crystal & symmetry & theory & result \\
\hline
Mg$_4$MoRh$_5$ & #123 & ML-r2SCAN & bare plasma frequency ω$_{pl}$ 5.08 eV \\
Ag$_{13}$Al$_2$Co$_3$Fe$_9$ & #214 & ML-r2SCAN & bare plasma frequency ω$_{pl}$ 4.38 eV \\
C$_4$Mn$_4$MoO$_4$Ta & #123 & ML-r2SCAN & bare plasma frequency ω$_{pl}$ 2.72 eV \\
LaPt$_2$Se$_3$ & #71 & ML-r2SCAN+rVV10 & bare plasma frequency ω$_{pl}$ 2.82 eV \\
Sr2Ga3Al & P-6m2 & ML-r2SCAN & bare plasma frequency ω$_{pl}$ 3.74 eV \\
Nb$_{48}$PSi$_{15}$ & #1 & ML-r2SCAN & bare plasma frequency ω$_{pl}$ 2.03 eV \\
Sn5O3 & I4122 & ML-r2SCAN & bare plasma frequency ω$_{pl}$ 1.90 eV \\
Ca$_2$HfPt$_3$Si$_4$ & #115 & ML-r2SCAN & bare plasma frequency ω$_{pl}$ 3.88 eV \\
Zr2Co2Ga & C2/c & ML-r2SCAN & bare plasma frequency ω$_{pl}$ 2.38 eV \\
LiCo10Ni2GeSb2 & P4/mmm & ML-r2SCAN & bare plasma frequency ω$_{pl}$ 3.75 eV \\
La$_5$NiTe$_4$ & #140 & ML-r2SCAN+rVV10 & bare plasma frequency ω$_{pl}$ 1.94 eV \\
NSZr$_2$ & #160 & ML-r2SCAN, from the Fermi surface & mean free-carrier plasma frequency ω$_{pl}$ 4.88 eV \\